Machine-learning estimates for possibly hypothetical materials:

Calculations on Fe3MnZr2(0001) surface (space group R-3m) with ML-r2SCAN yield a DFT-r2SCAN COOH adsorption energy of -2.7 eV.
Calculations on Eu3InNi14Sn7Ti14(001) surface (space group P4_2/mnm) with ML-r2SCAN yield an energy of oxygen adsorption with the regularized-restored SCAN (r²SCAN) functional of -1.1 eV.
Calculations on B2FeGe10Sn3Te14(105) surface (space group I-42m) with ML-RPBE yield a DFT (RPBE) adsorption energy for C* of 3.7 eV.
With ML-RPBE, we obtain for FeRu2(001) surface (space group Cmcm) a CO adsorption energy (RPBE) of -1.7 eV.
Calculations on Ge4Pt4Tm3(121) surface (space group Immm) with an ML model of the study of adsorption in HSE06+D4 (starting from r2SCAN's structures) yield an energy change on hydrogen adsorption using the HSE06 hybrid functional with Grimme's D4 dispersion of -0.4 eV.
Calculations on Ge5Pt5Ti4W(001) surface (space group P4/n) with an ML model of the study of adsorption in HSE06 (starting from r2SCAN's structures) yield an adsorption energy E_ads of H at the HSE06 level of -0.5 eV.
Calculations on GaSc7Y8(10-11) surface (space group P-6m2) with an ML model of the study of adsorption in HSE06+D4 (starting from r2SCAN's structures) yield an energy change on hydrogen adsorption using the HSE06 hybrid functional with Grimme's D4 dispersion of -1.4 eV.
With ML-RPBE, we obtain for AsB2Nb5(211) surface (space group I4/mcm) a DFT (RPBE) adsorption energy for H* of -1.1 eV.
With ML-RPBE, we obtain for the (111) surface of ZnAu6Pt (space group Fm-3m) a DFT (RPBE) adsorption energy for N* of 2.0 eV.
With an ML model of the study of adsorption in HSE06 (starting from r2SCAN's structures), we obtain for AsCe4O24Ru3Sr8(110) surface (space group C222_1) an energy of adsorption of H2O from the Heyd–Scuseria–Ernzerhof (HSE06) functional of -1.0 eV.
Calculations on AuCo2HfSi2(001) surface (space group Cmc2_1) with ML-RPBE yield a DFT (RPBE) adsorption energy for N* of -0.5 eV.
With ML-RPBE, we obtain for the (0001) surface of Ba2AuAt (space group R-3m) a DFT (RPBE) adsorption energy for S* of -1.8 eV.
With an ML model of the study of adsorption in HSE06+D4 (starting from r2SCAN's structures), we obtain for In3Ir2O(001) surface (space group Immm) an energy change on hydrogen adsorption using the HSE06 hybrid functional with Grimme's D4 dispersion of -0.8 eV.
Calculations on AsIn2Se(110) surface (space group P4/mmm) with ML-RPBE yield a DFT (RPBE) adsorption energy for H* of 0.3 eV.
Calculations on Ru5Te8(111) surface (space group F-43m) with an ML model of the study of adsorption in HSE06+D4 (starting from r2SCAN's structures) yield an energy change on hydrogen adsorption using the HSE06 hybrid functional with Grimme's D4 dispersion of -0.5 eV.
Calculations on FrHf7N18Sc7(010) surface (space group Pm) with ML-RPBE yield a H2O adsorption energy (RPBE) of -0.9 eV.
With an ML model of the study of adsorption in HSE06 (starting from r2SCAN's structures), we obtain for CGa2Zn2(0001) surface (space group P6_3/mmc) an adsorption energy E_ads of O at the HSE06 level of 0.3 eV.
Calculations on IrNiRhV(010) surface (space group Pmmm) with an ML model of the study of adsorption in HSE06 (starting from r2SCAN's structures) yield an adsorption energy E_ads of H at the HSE06 level of -0.8 eV.
With an ML model of the study of adsorption in HSE06+D4 (starting from r2SCAN's structures), we obtain for Ta4Ti11(201) surface (space group P4_2/mnm) a CO adsorption energy (HSE06+D4) of -3.9 eV.
Calculations on Cu2LaSn2(105) surface (space group I4/mmm) with ML-RPBE yield a DFT (RPBE) adsorption energy for N* of 0.1 eV.
With ML-RPBE, we obtain for Ag5Pt3(221) surface (space group Cmmm) a DFT (RPBE) adsorption energy for O* of 1.5 eV.
Calculations on Sc3WZn3(10-11) surface (space group P-31m) with ML-RPBE yield a CO adsorption energy (RPBE) of -2.3 eV.
Calculations on PdRuSb2Zr2(001) surface (space group I-42d) with ML-RPBE yield a DFT (RPBE) adsorption energy for H* of -0.3 eV.
Calculations on MgS3Zn2(001) surface (space group Immm) with an ML model of the study of adsorption in HSE06+D4 (starting from r2SCAN+rVV10's structures) yield an energy change on sulfur adsorption using the HSE06 hybrid functional with Grimme's D4 dispersion of 0.8 eV.
Calculations on B7Gd3Mn(021) surface (space group Cmcm) with ML-RPBE yield a CO adsorption energy (RPBE) of -2.1 eV.
With ML-r2SCAN, we obtain for the (100) surface of Ni3Fe (space group Immm) a DFT-r2SCAN H2O adsorption energy of -0.5 eV.
Calculations on AgErGe(10-11) surface (space group P-62m) with ML-r2SCAN yield an energy of hydrogen adsorption with the regularized-restored SCAN (r²SCAN) functional of -0.8 eV.
With ML-r2SCAN, we obtain for N5TiZr4(001) surface (space group I4/m) a DFT-r2SCAN CO adsorption energy of -1.0 eV.
With ML-RPBE, we obtain for AsSiY2(010) surface (space group Cmcm) a CH3 adsorption energy (RPBE) of 0.7 eV.
With an ML model of the study of adsorption in HSE06+D4 (starting from r2SCAN's structures), we obtain for CuGaSr2(115) surface (space group Amm2) an energy change on sulfur adsorption using the HSE06 hybrid functional with Grimme's D4 dispersion of -3.0 eV.
With an ML model of the study of adsorption in HSE06 (starting from r2SCAN's structures), we obtain for NiPt3Te8(110) surface (space group C2/m) an adsorption energy E_ads of Cl at the HSE06 level of -0.1 eV.
With an ML model of the study of adsorption in HSE06 (starting from r2SCAN+rVV10's structures), we obtain for the (100) surface of RbP (space group P21/c) an energy of adsorption of CO from the Heyd–Scuseria–Ernzerhof (HSE06) functional of -0.3 eV.